Neural-network predictions for possibly hypothetical materials

crystal; space group; case; method; surface energy [J/m²]
Ge2 Hg1 Mg1 Sb4(310) surface; I-4; -; ML-r2SCAN+rVV10; 0.58
Co1 Fe2 S4(011) surface; Imma; -; ML-r2SCAN+rVV10; 0.92
Ge2 N3 Th3(010) surface; Cmmm; -; ML-r2SCAN+rVV10; 1.22
Ba2 Hf1 O4(041) surface; Pbam; -; ML-r2SCAN+rVV10; 0.82
C12H12O4(001) surface; P21; -; ML-r²SCAN; 0.11
Sr2AgSi3; Fmmm; (010) surface; ML-r²SCAN; 1.14
B12 Cl1 H12 Tl3(20-25) surface; R-3m; -; ML-r²SCAN; 0.12
Zr6CuAu2; Fmmm; (100) surface; ML-r²SCAN; 1.82
Fe3 Hf2 Ni6(011) surface; F222; -; ML-GGA-PBEsol; 2.64
F2 O1 Se1(11-3) surface; P21/c; -; ML-r2SCAN+rVV10; 0.22
Fe1 Ge2 Hf2(100) surface; C2/m; -; ML-r²SCAN; 1.79
O4 S1 Zn5(10-10) surface; P63/mmc; -; ML-r²SCAN; 0.83